Formula, Theory, Remark, Conduction-band offset (InAs minus Al0.4375Ga0.5625As) [eV]
"junction between AlxGa1−xAs (x = 0.4375) and InAs, pseudomorphic on GaAs0.5Sb0.5(001)", ML-HSE06 + spin-orbit coupling, this method failed a lab check, -0.82